Q: What does ML-r2SCAN give for orthorhombic RbH2AsO4 (T/K = 300)?
A: The median free path (heat carriers) is 7.2 nm.

Task: estimate the ML-r2SCAN+rVV10 result for K6Cs3AlSb4 (P63/mmc, hexagonal) (T/K = 300).
Answer: median free path (heat carriers) 17.2 nm

Q: What does ML-r2SCAN give for TiNb2ZnN2O12 (P21, monoclinic) (T/K = 300)?
A: The median free path (heat carriers) is 9.9 nm.

Task: estimate the ML-r2SCAN result for GdSeF (P4/nmm, tetragonal) (T/K = 300).
Answer: median free path (heat carriers) 14.7 nm

Q: What does ML-r2SCAN give for AgAuTeO3 (P21/m, monoclinic) (T/K = 300)?
A: The median free path (heat carriers) is 13.3 nm.

Q: What does ML-r2SCAN give for CP2O7 (P21/c, monoclinic) (T/K = 300)?
A: The median free path (heat carriers) is 11.3 nm.

Q: What does ML-r2SCAN give for Cs6CdF8 (R-3, rhombohedral) (T/K = 300)?
A: The median free path (heat carriers) is 13.1 nm.

Task: estimate the ML-r2SCAN+U result for MgCu3Fe2Sb2O12 (Pnma) (at 300 K).
Answer: median free path (heat carriers) 65 nm

Task: estimate the ML-r2SCAN+rVV10 result for CrPSe2Te2 (C2/m, monoclinic) (T/K = 300).
Answer: median free path (heat carriers) 56 nm

Q: What does ML-r2SCAN give for Li6MoN4 (P42/nmc, tetragonal) (T/K = 300)?
A: The median free path (heat carriers) is 40 nm.

Q: What does ML-r2SCAN give for tin(IV) fluoride (SnF4) (Fdd2, orthorhombic) (T/K = 300)?
A: The median free path (heat carriers) is 9.3 nm.

Q: What does ML-r2SCAN+rVV10 give for nitrogen dioxide (NO2) (Pnma, orthorhombic) (T/K = 300)?
A: The median free path (heat carriers) is 4.8 nm.

Task: estimate the ML-r2SCAN result for Rb20Cd5Fe5Sn4Pb6 (P2/c) (at 300 K).
Answer: median free path (heat carriers) 13.5 nm

Task: estimate the ML-r2SCAN+rVV10 result for Cu2CdGeTe2S2 (Fmm2, orthorhombic) (T/K = 300).
Answer: median free path (heat carriers) 74 nm

Task: estimate the ML-r2SCAN result for LuBiSiO5 (C2/c, monoclinic) (T/K = 300).
Answer: median free path (heat carriers) 11.3 nm

Task: estimate the ML-r2SCAN result for Sr3HfZr2O9 (P-3m1) (at 300 K).
Answer: median free path (heat carriers) 2.60 nm

Task: estimate the ML-r2SCAN+rVV10 result for Ba6Pu2ZrTiS14 (Aea2, orthorhombic) (T/K = 300).
Answer: median free path (heat carriers) 24.2 nm

Task: estimate the ML-r2SCAN+rVV10 result for BeAl2Te4 (I-42m, tetragonal) (T/K = 300).
Answer: median free path (heat carriers) 83 nm

Task: estimate the ML-r2SCAN+U result for Cu10Ge3O16 (R-3m, rhombohedral) (T/K = 300).
Answer: median free path (heat carriers) 60 nm

Task: estimate the ML-r2SCAN result for LiZr2(PO4)3 (P-1) (at 300 K).
Answer: median free path (heat carriers) 15.9 nm

Q: What does ML-r2SCAN+U give for Al2GaVO6 (R3, rhombohedral) (T/K = 300)?
A: The median free path (heat carriers) is 45 nm.

Q: What does ML-r2SCAN give for SrAgN (P63/mmc, hexagonal) (T/K = 300)?
A: The median free path (heat carriers) is 10.0 nm.

Q: What does ML-r2SCAN give for K2InIO6 (Fm-3m, cubic) (T/K = 300)?
A: The median free path (heat carriers) is 16.4 nm.

Task: estimate the ML-r2SCAN result for Y3MnAlO7 (P63, hexagonal) (T/K = 300).
Answer: median free path (heat carriers) 32.0 nm

Q: What does ML-r2SCAN+U give for CrZrGeO6 (P42nm) (at 300 K)?
A: The median free path (heat carriers) is 17.2 nm.

Task: estimate the ML-r2SCAN+rVV10 result for BaSrCoS3 (Pnma, orthorhombic) (T/K = 300).
Answer: median free path (heat carriers) 25.1 nm

Q: What does ML-r2SCAN+rVV10 give for Ag2HgSnSe3S (Cm, monoclinic) (T/K = 300)?
A: The median free path (heat carriers) is 3.7 nm.

Q: What does ML-r2SCAN+rVV10 give for Bi2Sb3As5N10 (P21, monoclinic) (T/K = 300)?
A: The median free path (heat carriers) is 30.3 nm.

Task: estimate the ML-r2SCAN+rVV10 result for Cu3NbI2Se2 (Cmm2, orthorhombic) (T/K = 300).
Answer: median free path (heat carriers) 45 nm

Task: estimate the ML-r2SCAN result for I2Pt2O7 (Amm2, orthorhombic) (T/K = 300).
Answer: median free path (heat carriers) 29.9 nm

Task: estimate the ML-r2SCAN+rVV10 result for LiAl5Te8 (C2, monoclinic) (T/K = 300).
Answer: median free path (heat carriers) 68 nm

Q: What does ML-r2SCAN+U give for Ba3Ga2TeO9 (P63/mmc, hexagonal) (T/K = 300)?
A: The median free path (heat carriers) is 20.0 nm.